Sn<sub>4</sub>NSe<sub>2</sub>Cl [C2, #5]
functional: ML-HSE06
estimated VBM–CBM gap: 0.9 eV

amorphous SiO2/HfO2 with an oxide layer of 75% Sm and 25% Pm
functional: ML-r²SCAN
remark: a learned potential made the glass; this method failed a lab check; the HfO2 is largely crystalline
change in threshold voltage: -0.51 V

K<sub>4</sub>Tl<sub>2</sub>Te<sub>2</sub>Se<sub>2</sub>SO<sub>4</sub> [Cmc2<sub>1</sub>, #36]
functional: ML-r2SCAN+rVV10
G: 11 GPa

GaScN<sub>2</sub> [Pna2<sub>1</sub>, #33], temperature: 300
functional: ML-r2SCAN+rVV10
directionally averaged lattice thermal conductivity κ<sub>l</sub> at 300 K for a monoisotopic composition (Peierls–Boltzmann equation, r2SCAN): 35 W/(m K)

Co<sub>2</sub>Pt<sub>9</sub>Zn [P4/mmm, #123], (100) surface plane
functional: ML-RPBE
E<sub>ads</sub>(H) from RPBE: -0.4 eV

LaLuO<sub>3</sub>/Ba<sub>x</sub>Sr<sub>1−x</sub>TiO<sub>3</sub> (x = 0.5) heterojunction on a (001) BaSnO<sub>3</sub> substrate
functional: an ML model of a dielectric-dependent hybrid+SOC
remark: this method failed a lab check
electron barrier from LaLuO<sub>3</sub> into Ba<sub>0.5</sub>Sr<sub>0.5</sub>TiO<sub>3</sub>: -3.4 eV

BiFeO<sub>3</sub>(11-20) [R3c]/Cs<sub>2</sub>PtC<sub>2</sub>(10-10) [P-3m1] heterojunction
functional: ML-r2SCAN+rVV10 with HSE06 band edges
hole barrier from BiFeO<sub>3</sub> into Cs<sub>2</sub>PtC<sub>2</sub>: -2.6 eV

TmTiGe [P4/nmm]
functional: ML-PBEsol
electrical resistivity at 300 K: 43 μΩ-cm

ScBi<sub>2</sub>O<sub>4</sub>F [P4/mmm, #123]
functional: ML-r²SCAN
hole effective mass m<sub>h</sub>*: 1.1 mₑ

Sr<sub>3</sub>MnO<sub>5</sub> [Immm, #71]
functional: ML-r2SCAN+U+rVV10
G: 74 GPa

β-Al<sub>x</sub>In<sub>1−x</sub>GaO<sub>3</sub> (x = 0.75)/β-AlGaO<sub>3</sub> heterojunction on a (−201) β-AlIn<sub>0.5</sub>Ga<sub>0.5</sub>O<sub>3</sub> substrate
functional: an ML model of a dielectric-dependent hybrid+SOC
remark: this method failed a lab check
electron barrier from β-Al<sub>0.75</sub>In<sub>0.25</sub>GaO<sub>3</sub> into β-AlGaO<sub>3</sub>: 0.3 eV

CaNbO3F [C2/m]
functional: ML-r²SCAN
hole effective mass m<sub>h</sub>*: 7 mₑ

Gd<sub>3</sub>Al<sub>5</sub>S<sub>12</sub> [Ia-3d, #230]
functional: ML-r²SCAN
average linear thermal expansion coefficient at 300 K: 9 ×10⁻⁶ K⁻¹

Th<sub>2</sub>Nb<sub>4</sub>In<sub>3</sub>Sn [P-4m2, #115]
functional: ML-r²SCAN
estimated VBM–CBM gap: 0.0 eV

amorphous 32.5B<sub>2</sub>O<sub>3</sub>–38.4CaO–29.1SiO<sub>2</sub> (mol%)
functional: ML-r²SCAN
remark: a learned potential made the glass
zero-frequency dielectric constant: 6.7

Cs<sub>2</sub>TeCl<sub>6</sub> [Fm-3m, #225], at 300 K
functional: ML-r2SCAN+rVV10
lattice thermal conductivity κ<sub>pure</sub> of isotopically pure material: 0.6 W/(m K)